Ca3Cu6Zn2 (Im-3m) was studied in ML-r2SCAN, where its reflectivity at 650 nm equals 72 %.